Output of a DFT surrogate (not calculations).

ML-r2SCAN+rVV10 with HSE06 band edges run on YSbSe3 in No. 11, F_Se (remark: further charges may be stable) finished: trap level E_t − E_v (+/0) = 0.89 eV
ML-hybrid DFT (HSE06) run on Ca3P14 in No. 14, V_P (remark: further charges may be stable) finished: trap level E_t − E_v (+/0) = 1.51 eV
ML-hybrid DFT (HSE06) run on GaInBa2O5 in No. 74, N_O (remark: further charges may be stable) finished: trap level E_t − E_v (+/0) = 0.26 eV
ML-hybrid DFT (HSE06) run on ordered InAs0.75P0.25 in No. 25, S_P (remark: further charges may be stable) finished: trap level E_t − E_v (+/0) = 0.65 eV
ML-DD-RSH-CAM run on RhPSe in No. 198, F_Se (remark: further charges may be stable) finished: trap level E_t − E_v (+/0) = 1.45 eV
ML-r2SCAN with HSE06 band edges run on GdVO4 (gadolinium vanadate) in No. 14, v_V (remark: further charges may be stable) finished: trap level E_t − E_v (+/0) = 2.41 eV
ML-hybrid DFT (HSE06) run on AlCa3As3 in No. 64, Sn_As (remark: further charges may be stable) finished: trap level E_t − E_v (+/0) = 0.25 eV
ML-hybrid DFT (HSE06) run on ordered Sc0.125Al0.875N in No. 8, C_N (remark: further charges may be stable) finished: trap level E_t − E_v (+/0) = 0.89 eV
ML-DD-RSH-CAM run on Cu2CdGeTe3S in Cm, Tm on Cd's site (remark: further charges may be stable; 4f levels left out) finished: trap level E_t − E_v (+/0) = 0.90 eV
ML-r2SCAN+rVV10 with HSE06 band edges run on SnZnCuAgSe4 in No. 82, Sb_Sn (remark: further charges may be stable) finished: trap level E_t − E_v (+/0) = 0.46 eV
ML-r2SCAN with HSE06 band edges run on CuGaSe2 (copper gallium diselenide) in No. 122, Ni_Cu (remark: further charges may be stable) finished: trap level E_t − E_v (+/0) = 0.55 eV
ML-hybrid DFT (HSE06) run on Lu3ScO6 in R-3, Mn on Sc's site (remark: further charges may be stable) finished: trap level E_t − E_v (+/0) = 2.21 eV
ML-hybrid DFT (HSE06) run on Ca6GaP5 in P63/mcm, P vacancy (remark: further charges may be stable) finished: trap level E_t − E_v (+/0) = 1.15 eV
ML-hybrid DFT (HSE06) run on PaNbO4 in No. 33, Nb_Pa (remark: further charges may be stable) finished: trap level E_t − E_v (+/0) = 0.60 eV
ML-DD-RSH-CAM run on Ba2OTe in No. 129, F_Te (remark: further charges may be stable) finished: trap level E_t − E_v (+/0) = 3.03 eV
ML-r2SCAN with HSE06 band edges run on TiLi5N3 in No. 44, Nb_Ti (remark: further charges may be stable) finished: trap level E_t − E_v (+/0) = 2.96 eV